Within ML-r²SCAN, a neutral Cu vacancy in CuP₂S₂Sn₃ (No. 35) (Cu-rich) is found to have a defect formation energy of 0.65 eV.
Within ML-r2SCAN+rVV10, a neutral As vacancy in FrHf2AsSe4S2 (Cc) (As-rich) is found to have a defect formation energy of 2.26 eV.
Within ML-r2SCAN+rVV10, a neutral S vacancy in ZnMn₃S₄ (zinc manganese sulfide) (No. 215) (S-rich) is found to have a defect formation energy of 4.21 eV.
A neutral Zr vacancy in HfOs₂Ta₂W₁₂Zr₂ (No. 12) (Zr-rich) was studied in ML-r²SCAN, where its defect formation energy equals 4.75 eV.
Within ML-r²SCAN, a neutral Sr vacancy in Sr-Ir-Pd compound Sr₃Ir₄Pd₄ (No. 71) (Sr-rich) is found to have a defect formation energy of 3.51 eV.
A neutral O vacancy in AcBiCr₂O₆ (actinium bismuth chromium oxide) (No. 146) (O-rich) was studied in ML-r²SCAN, where its defect formation energy equals 4.85 eV.
Within ML-r²SCAN, a neutral Li vacancy in LiGdCr₂O₈ (lithium gadolinium chromium oxide) (No. 119) (Li-rich) is found to have a defect formation energy of 6.00 eV.
Within ML-r²SCAN, a neutral O vacancy in Dy3Al5O12 (Ia-3d) (O-rich) is found to have a defect formation energy of 6.98 eV.